According to ML-r²SCAN+rVV10, Ca6WO6F6(0001) (#148) has an ionization potential of 6.27 eV.
At the ML-r²SCAN+rVV10 level, KCl (110) deposited on CsHgF3 (110) (remark: this method failed a lab check) shows a work of separation of 0.63 J m⁻².
According to ML-r²SCAN with HSE06 band edges, Zr replacing Y in Y2Ge2O7 (#11) (remark: further charges may be stable) has a (0/1-) acceptor level above the valence band of 4.95 eV.
According to ML-HSE06, Rb3AgCr2O8 (#97) has a predicted E_gap of 3.48 eV.
According to ML-r2SCAN, a-HfO2-TiO2-Y2O3 (35.4 mol% TiO2 and 10.5 mol% Y2O3, balance HfO2) (remark: a learned potential made the glass) has a low-frequency dielectric constant of 21.8.
According to ML-r²SCAN+rVV10, the CuZn (110)/monoclinic tungsten trioxide-type WO3 (001) interface (remark: this method failed a lab check) has a work of separation of 0.74 J m⁻².
According to ML-r2SCAN, Rh3Ag (#221) has an incompressibility of 217 GPa.
According to ML-r²SCAN+rVV10, Re(0001) on YAlO3(100) (orthorhombic perovskite structure) (remark: this method failed a lab check) has a work of separation of 1.56 J m⁻².
According to ML-HSE06, YRu8Au2 (#107) has a predicted E_gap of 0.00 eV.
According to ML-r2SCAN, PtGeSb (#14) has an incompressibility of 123 GPa.
At the ML-r²SCAN+U level, Li2CoF4 (#74) shows a me* of 24.7 m_0.
At the ML-r²SCANh level, Cd2ZnTe3 (#7) shows a formation enthalpy of -0.60 eV atom⁻¹.
At the ML-r2SCAN level, a neutral Si vacancy defect in SiPd5 (#65) (Si-rich) shows a defect formation energy of 2.76 eV.
At the ML-HSE06 level, Au replacing N in CaCN2 (#166) (remark: further charges may be stable) shows a (1+/0) donor level above the valence band of 1.21 eV.
According to ML-r2SCAN, Mn2ZnGa (I4/mmm) has an ωp of 4.60 eV.
At the ML-r²SCAN+rVV10 level, a neutral Be vacancy defect in Be2GeSiAs4 (#82) (Be-rich) shows a defect formation energy of 2.77 eV.